In0.6875Ga0.3125As0.5625P0.4375/CdSe0.125S0.875 heterojunction, pseudomorphic on CdS0.8125Te0.1875(001) / ML-HSE06 + spin-orbit coupling (remark: this method failed a lab check) / conduction band offset ΔE_c (positive if lower in In0.6875Ga0.3125As0.5625P0.4375) 0.04 eV
Ta2Ti18Al9Pb (Cm) / ML-r²SCAN / compression modulus 121 GPa
a-Si0.41Y0.37Al0.22O1.56N0.1 / ML-r²SCAN (remark: a learned potential made the glass) / estimated E_g (with band tails) 4.11 eV
AcCuZnP2 (P3m1) / ML-r²SCAN / effective hole mass 0.36 m₀